Surrogate-model predictions

estimated DFT-HSE06 predicts that a substitutional sodium impurity at the silicon site neighboring a substitutional zirconium impurity at the silicon site (NaSi–ZrSi) in beta-Si3N4 (P63/m) has a binding energy E_b (> 0 is attractive) for Fermi energy at the valence band edge of 0.58 eV.

ML-estimated DFT-HSE06 gives a substitutional tellurium impurity at the oxygen site neighboring interstitial oxygen (Te_O–O_i) in monoclinic Ga2O3 a binding energy E_b (> 0 is attractive) for Fermi energy at the conduction band edge of 0.72 eV.

ML-DFT-HSE06 gives As on O's site next to interstitial K in monoclinic HfO2 (P21/c) a binding energy E_b (> 0 is attractive) for Fermi level at the host's own trapped hole's level of -1.04 eV.

estimated DFT-HSE06 gives a substitutional iron impurity at the aluminum site neighboring a substitutional silicon impurity at the aluminum site (FeAl–SiAl) in alpha-Al2O3 a binding energy E_b (> 0 is attractive) for Fermi energy at the conduction band edge of -0.23 eV.